Values estimated by a neural network for real and hypothetical materials.

## Ru7B3(10-10)/magnesium stannide (110)
ML-r²SCAN+rVV10 results
remark: this method failed a lab check
work of separation per unit area: 2.9 J m⁻²

## Ca(111) on Li2O(111) (antifluorite structure)
ML-r²SCAN+rVV10 with HSE06 band edges results
Schottky barrier to the conduction band: 3.8 eV

## V4Ag5 [I4/mmm], vacancy-mediated silver self-diffusion, path: the easiest
ML-r²SCAN on a learned potential's paths results
barrier height for migration: 0.4 eV

## NbP3O9 [Cc]
ML-r²SCAN, quasi-harmonic to first order results
mean linear thermal expansion coefficient at room temperature from r2SCAN: 6 10⁻⁶/K

## ScPd3(001) surface [P21/m]
ML-r2SCAN results
E_surf: 1.6 J m⁻²

## Sc4TaN5(0001) surface [R-3m]
ML-r2SCAN results
E_surf: 3.0 J m⁻²

## GeO2(CO2) [C2]
ML-r²SCAN+rVV10 results
estimated VBM–CBM gap: 4.9 eV

## HfN0.19O1.71/AlGaAs2 heterojunction
ML-r²SCAN with hybrid band edges results
remark: a learned potential made the glass; this method failed a lab check
conduction band discontinuity (barrier for electrons): 1.1 eV

## Ca3Al2As4 [P21/c]
ML-r2SCAN results
remark: without LO-TO splitting
highest-frequency Γ mode without LO–TO splitting: 369 1/cm

## film of titanium on InGaAs2(001)
ML-r2SCAN results
specific interfacial energy: -1.0 J m⁻²

## MgZnCd2S4 [I-42m]
ML-HSE06 results
high-frequency dielectric constant: 4.8

## Sn8Te3 [R-3m]
ML-HSE06 results
estimated VBM–CBM gap: 0.0 eV